Estimates, from a fitted model

# ML-estimated bandgap [eV]; ML-estimated formation enthalpy [eV/atom]
CsZn4Ga5Te12: 1.72 -0.56
Y₃FeCuTe₇: 0.30 -1.05
KHgS: 1.82 -0.77
Rb₄MnSn₃I₁₂ (Pnma): 1.72 -1.02
Rb₂MgSi₃Se₈: 2.90 -1.00
TbNb2BiO8: 3.42 -2.79
Ba0.95Pb0.05Y2NiO5: 2.26 -3.08
CeCu₂P₂S₇: 1.99 -0.84
MgIn₄Se₇: 1.78 -0.77
La2NiTe4: 0.39 -1.31
LiInTe2O6: 4.12 -1.52
Eu₀.₉₂Sr₀.₀₈Te: 2.04 -1.95
KPr₀.₉₇Gd₀.₀₃S₂: 3.50 -2.12
LiCd₀.₉Mn₀.₁BO₃: 3.56 -2.20
Hf₀.₃Zr₂.₇WN₆: 1.82 -1.33
Cu₀.₇₅Ag₂.₂₅SbSe₄: 0.52 -0.16
CrGaBiO₆ (P312): 2.20 -1.69
Cu₈SnO₆: 1.79 -0.79
Rb₂.₇Cs₀.₃Sb₂Br₉: 2.47 -1.26
InCuSe₀.₈₁S₁.₁₉: 1.21 -0.57
K2HoV5O15: 2.80 -2.59
La₂SnCoO₆: 2.17 -2.79
Zn₀.₂Mn₂.₈O₄: 2.28 -2.03
Ga₀.₅In₀.₅As₀.₁₃₄Sb₀.₈₆₆: 0.36 -0.19